Output of a DFT surrogate for known or invented materials.

formula; theory; remark; work of adhesion [J/m²]
bilayer Sn2SbTe2; ML-r²SCAN+rVV10; this method failed a lab check; 0.38
FeSBr bilayer; ML-r²SCAN+rVV10; this method failed a lab check; 0.24